A fitted model's guesses

tetragonal Mg2SiTe4 (I-42m, tetragonal) | ML-r2SCAN+rVV10 | shear modulus: 11 GPa
orthorhombic Li4AlBO2N2 (Pmmn, orthorhombic) | ML-r²SCAN | shear modulus: 72 GPa
Hf4IrGa (P4/nbm) | ML-r²SCAN | shear modulus: 38 GPa
monoclinic FeSb3WO8 (P2_1/c, monoclinic) | ML-r²SCAN | shear modulus: 27 GPa
tetragonal SrPd8Ga4 (I4/mmm, tetragonal) | ML-r²SCAN | shear modulus: 43 GPa
rhombohedral ZrSc2N2 (R-3m, rhombohedral) | ML-r2SCAN+rVV10 | shear modulus: 63 GPa
BaTb2NiO5 (P4/mbm) | ML-r²SCAN | shear modulus: 77 GPa
monoclinic BaCoTeSe6 (C2, monoclinic) | ML-r2SCAN+U | shear modulus: 14 GPa
orthorhombic LaNi3CuZn (Amm2, orthorhombic) | ML-r²SCAN | shear modulus: 54 GPa
rhombohedral Mg6TiFe6Mo2Pt3 (R-3m, rhombohedral) | ML-r²SCAN | shear modulus: 58 GPa
SnVNi2Cu2Al2 (P-3m1) | ML-r²SCAN | shear modulus: 56 GPa
monoclinic Ba2Be2Cu2Ni2Ag (C2/c, monoclinic) | ML-r²SCAN | shear modulus: 21 GPa
hexagonal AlZr3N2 (P-6m2, hexagonal) | ML-r²SCAN | shear modulus: 112 GPa
Ca2Rh3Si (R-3m) | ML-r²SCAN | shear modulus: 54 GPa
trigonal NiW4S8 (P-3m1, trigonal) | ML-r2SCAN+rVV10 | shear modulus: 54 GPa
trigonal SrPtRuO6 (P312, trigonal) | ML-r²SCAN | shear modulus: 37 GPa